These calculated values have been blurred a little, so none is exact

The 1NN complex of Sb on the Si sublattice with P occupying one Si site in diamond cubic Si in Fd-3m was studied in approximate HSE06, where its binding energy when E_F lies at the conduction band's bottom equals -0.05 eV. A nearest-neighbor pair of Ti at a Hf site and F substituting for O in monoclinic HfO2 in P21/c was studied in approximate HSE06, where its fixed-charge binding energy (q = -1) equals 0.99 eV. Hf on Ga's site next to Li on Ga's site in β-Ga2O3 in C2/m was studied in approximate HSE06, where its binding energy when E_F lies at the conduction band's bottom equals 1.32 eV. Within approximate HSE06, a nearest-neighbor pair of substitutional boron on the silicon sublattice and boron replacing a carbon atom in 3C-SiC in F-43m is found to have an association energy for B_C(-1) + B_Si(-1) → B_C–B_Si(-2) of -0.6 eV. The C_N-Cd_Ga pair in wurtzite GaN was studied in approximate HSE06 (remark: C_N–Cd_Ga(+4) may not be converged; the host may rearrange around C_N(+3)), where its pair binding energy at total charge +4 equals 4.31 eV.